These calculated values have been blurred a little, so none is exact.

Density functional theory with approximate r²SCAN puts the E(d = 3.87 Å) − E(nearest pair) for q = -2 (lowest found) for N on O's site next to Y on Ti's site in anatase TiO2 (I41/amd) at -0.3 eV.
For the GB segregation energy at the energetically preferred site of a solid solution of zinc in tungsten at a temperature of 750 K, approximate r²SCAN yields about -1.22 eV.
For the n-type SBH for Re (0001) on a MgTiO3 (0001) (ilmenite type) substrate, the approximate r²SCAN+rVV10 with HSE06 band edges value is 1.4 eV.
Note on Be in place of Al or Ga at the interface of AlN on GaN(0001) (2.85×10¹⁴ per cm²): partitioning energy (bulk AlN minus bulk GaN) with approximate HSE06 is -0.01 eV.
For the ZnS (110)/Sn interface (remark: this method failed a lab check: a barrier's change between two contacts on one III–V crystal; this method failed a lab check: a barrier's change between two nitrides or other such compounds on Si or Ge), we find the approximate r²SCAN with HSE06 band edges p-type SBH to be about 1.94 eV.
The predicted n-type SBH for an orthorhombic YSi (010) contact to orthorhombic ZnCl2 (010) (remark: this method failed a lab check: a barrier's change between two metals on one substrate), using approximate r²SCAN+rVV10 with HSE06 band edges, is 1.3 eV.
Method: approximate r²SCAN; property: GB segregation energy at the energetically preferred site; structure: a solid solution of strontium in iridium at a temperature of 750 K; value: about -3.14 eV.
The short answer is that the approximate HSE06 binding energy Eb (energy released on pairing) for neutral pair from neutral constituents for a V_O-N_O pair in bixbyite scandium oxide is about 2.25 eV.
Approximate HSE06 predicts the metastable (2+/1+) defect level above the top of the valence band for a S_P-O_P pair in 3C-gallium phosphide to be 1.08 eV.
At the approximate r²SCAN level, the migration barrier along [0 0 1] for migration of the C_O–V_O pair in SnO2 (tin dioxide) (P4_2/mnm, no. 136, rutile, q = 0, unpaired electrons: 2) (remark: At the lowest form or the saddle a carrier is only weakly bound, and spreads over much of the supercell) is about 2.74 eV.
At the approximate r²SCAN (VASP, unrelaxed, spin orbit: False) level, the segregation energy E_seg from the bulk for B for Si in plane 1 (site 2, with 3 Hf and 3 Si as neighbours) at a contact of amorphous Hf0.50Si0.50 on Si, sample 3 is about -1.19 eV.
Applied to Si0.5Ge0.5 on Ge(001) with a substitutional Ga impurity (Ge or Si site) at the interface (at a coverage of 1.55 × 10¹⁴ atoms cm⁻²) (remark: the alloy is an ordered stand-in), approximate r²SCAN gives the segregation energy from bulk Ge as about 0.06 eV.
